crystal, space group, system, method, remark, result
In3ScTe6, P-31c, -, "ML-r2SCAN, quasi-harmonic to first order", -, mean linear thermal expansion at 300 K by r2SCAN 13 10⁻⁶/K
Na15In4Si3Mo5, P-1, -, ML-DFT-r2SCAN, -, bulk modulus 22 GPa
Sn3InPt, C2/m, -, ML-DFT-r2SCAN, -, plasma frequency 4.4 eV
monolayer MoSi2N4 supported on CuZn(110), -, -, ML-r2SCAN+rVV10, -, unrelaxed work of separation 0.4 J/m²
Nb3Sb/gallium antimonide (100) contact, -, -, ML-DFT-r2SCAN, -, interface energy 1.0 J/m²
rhodium(111) on an YLF(101) substrate, -, -, ML-r2SCAN+rVV10 with HSE06 band edges, -, electron barrier 4.6 eV
tetragonal TaMoN(001) contact on RbAlSe2(110) [I-42d], -, -, ML-r2SCAN+rVV10 with HSE06 band edges, this method failed a lab check, electron barrier 0.9 eV
CaCu2GeSi, I4mm, (114) surface, ML-RPBE, -, adsorption energy of N by RPBE 0.0 eV
Nb9PO25, I-4, -, ML-DFT-HSE06, -, electronic permittivity 4.7
"In0.25Ga0.75As0.3125Sb0.6875/Al0.5Ga0.5As interface, (110) orientation, at the in-plane lattice constant of InP", -, -, ML-HSE06 with spin–orbit coupling, this method failed a lab check, hole barrier from the first layer into the second 0.9 eV
Ca3InSb3, Pnma, -, ML-r2SCAN+rVV10, -, mean electron mass 0.3 m_e
Al3MnZr2, R-3m, (01-12) surface, an ML model of the study of adsorption in HSE06 (starting from r2SCAN's structures), -, adsorption energy of H by HSE06 -0.9 eV
Sn3PbBr8, R-3m, -, ML-r2SCAN+rVV10, without LO-TO splitting, top optical phonon 161 cm-1
monolayer platinum disulfide supported on molybdenum(110), -, -, ML-r2SCAN+rVV10, -, unrelaxed work of separation 2.3 J/m²
Fm-3m Ag(100) on P21/c Sr2B2O5(001), -, -, ML-r2SCAN+rVV10 with HSE06 band edges, this method failed a lab check, electron barrier 2.6 eV
"Al0.3125Ga0.6875As0.625P0.375/Al0.25Ga0.75As0.5P0.5 interface, (110) orientation, at the in-plane lattice constant of Ge", -, -, ML-HSE06 with spin–orbit coupling, this method failed a lab check, electron barrier from the first layer into the second 0.0 eV
AuAsO4, C2/c, Te(As), ML-r2SCAN with HSE06 band edges, further charges may be stable, transition level above valence band (0/-1) 2.9 eV
ordoñezite (ZnSb2O6), -, N(O), ML-DFT-HSE06, further charges may be stable, transition level above valence band (0/-1) 2.4 eV
Nb(110) on Sc2Si2O7(111) (thortveitite structure), -, -, ML-r2SCAN+rVV10, this method failed a lab check, work of separation 1.8 J/m²
zirconia/CdMg interface, -, -, ML-DFT-r2SCAN, a learned potential made the glass; this method failed a lab check, effective work function 3.5 eV
"trirutile magnesium antimonate (001) with a cubic scandium monoselenide (100) overlayer, coincidence cell 2", -, -, ML-r2SCAN+rVV10, this method failed a lab check, work of separation 4.0 J/m²
Ba2WO5, P4mm, (101) surface, ML-DFT-r2SCAN, -, surface energy 0.5 J/m2
Ga4Co2Sc, R-3m, (01-15) surface, ML-DFT-r2SCAN, -, work function 4.2 eV
amorphous Zr73Lu13Y11Al3 oxynitride with 32% N, -, -, ML-r2SCAN+rVV10, a learned potential made the glass, formation energy -3.0 eV/atom